Calculated results with some random noise added

We ran approximate HSE06 on a vacant oxygen site beside an oxygen vacancy in polar orthorhombic HfO2 (space group Pca21) and found that its thermodynamic +2/+1 level above the valence band is 4.35 eV.